compound & symmetry & case & functional & remark & change of the net moment by a vacancy [μB] \\
\hline
Sr$_{2}$CuSi & #38 & neutral Si vacancy (V$_{Si}$) & ML-r²SCAN & - & 0.000 \\
CdCuAs$_{4}$O$_{12}$ & #162 & neutral O vacancy (V$_{O}$) & ML-r²SCAN & - & 0.000 \\
Ho$_{2}$TeS$_{2}$ & #70 & neutral S vacancy (V$_{S}$) & ML-r2SCAN+rVV10 & 4f moments left out & 0.006 \\
BaBe$_{4}$SnO$_{7}$ & #186 & neutral O vacancy (V$_{O}$) & ML-r2SCAN+rVV10 & - & 0.001 \\
BaV4O9 & P4/n & neutral V vacancy & ML-r2SCAN+U & - & 1.073 \\
LaGaGe$_{2}$O$_{7}$ & #14 & neutral O vacancy (V$_{O}$) & ML-HSE06 & - & 0.001 \\
SrAg$_{4}$Sn$_{6}$ & #187 & neutral Sn vacancy (V$_{Sn}$) & ML-r²SCAN & - & 0.005 \\
Th$_{3}$Ti$_{2}$Zn$_{8}$NiPt$_{2}$ & #164 & neutral Zn vacancy (V$_{Zn}$) & ML-r²SCAN & - & 0.003 \\
BaAl$_{2}$GeS$_{6}$ & #1 & neutral S vacancy (V$_{S}$) & ML-r²SCAN & - & -0.002 \\
Hf2ZrIn2 & R-3m & neutral In vacancy & ML-r²SCAN & - & 0.003 \\
Mn$_{6}$Cu$_{3}$Ni$_{3}$Po$_{4}$Se$_{8}$ & #86 & neutral Cu vacancy (V$_{Cu}$) & ML-r²SCAN & - & -0.068 \\
Rb$_{2}$Na$_{2}$HfMn$_{2}$As$_{3}$O$_{12}$ & #1 & neutral O vacancy (V$_{O}$) & ML-r2SCAN+U & - & -0.001 \\